Surrogate-model predictions

{"formula": "HfZrO₄ (hafnium zirconate)", "sg": "Pc, no. 7", "case": "Al–vacancy defect pair (Al_Hf–V_O), atomically ordered alloy", "xc": "estimated hybrid DFT (HSE06)", "binding energy E_b for (Al_Hf–V_O)× formed from Al_Hf′ + V_O• (positive means attraction) [eV]": 0.72}
{"formula": "tetragonal strontium titanium trioxide", "sg": "I4/mcm, no. 140", "case": "C–Cd defect pair (C_O–Cd_Ti)", "xc": "ML-estimated hybrid DFT (HSE06)", "binding energy E_b for (C_O–Cd_Ti)′′′′ formed from C_O′′ + Cd_Ti′′ (positive means attraction) [eV]": -0.32}
{"formula": "β-gallium sesquioxide", "case": "Fe–Be defect pair (Fe_Ga–Beᵢ)", "xc": "surrogate hybrid DFT (HSE06)", "binding energy E_b for neutral defects (positive means attraction) [eV]": 1.52}
{"formula": "monoclinic hafnium(IV) oxide", "sg": "P2₁/c, no. 14", "case": "Al–N defect pair (Al_Hf–Nᵢ)", "xc": "ML-hybrid DFT (HSE06)", "binding energy E_b for Fermi level at the host's own trapped hole's level (positive means attraction) [eV]": 2.31}